# Surrogate-model predictions for known or invented materials (not simulated directly)

When BaAlGe (P63/mmc, no. 194) is calculated with ML-r2SCAN, the Debye temperature is 301 K.
We ran ML-r²SCAN+rVV10 on Y4CIn3 (Cmmm) and found that its Debye temperature is 294 K.
When Hf5Ni7Te5 (I4/m, no. 87) is calculated with ML-r2SCAN, the Debye temperature is 256 K.
When Zr3Tc2Pd (P-3m1, no. 164) is calculated with ML-r2SCAN, the Debye temperature is 357 K.
We ran ML-r2SCAN on PtCu2Al4 (I4/mmm) and found that its Debye temperature is 419 K.
We ran ML-r2SCAN on Zr2Mg3RhSn4 (P-4m2, no. 115) and found that its Debye temperature is 245 K.
When LaCu4Si (Cmmm, no. 65) is calculated with ML-r2SCAN, the Debye temperature is 340 K.
When TlF4 (C2/c, no. 15) is calculated with ML-r²SCAN+U+rVV10, the Debye temperature is 207 K.
When Pd2PtSi (P63/mmc) is calculated with ML-r2SCAN, the Debye temperature is 274 K.
When C10In8CdClN3S (P-1, no. 2) is calculated with ML-r²SCAN+rVV10, the Debye temperature is 258 K.
We ran ML-r2SCAN on Ce3Y2In2Au3 (Pm-3m) and found that its Debye temperature is 197 K.
When MgIn5Ga (P4/mmm, no. 123) is calculated with ML-r2SCAN, the Debye temperature is 122 K.